Output of a DFT surrogate for known or invented materials (not calculations):

When TiGa₂Sr₂O₇ (P2₁) is calculated with ML-r2SCAN, the average phonon frequency is 342 cm-1.
When Ta₂Tl₃K₈O₆F₉ (I4mm) is calculated with ML-r2SCAN, the average phonon frequency is 209 cm-1.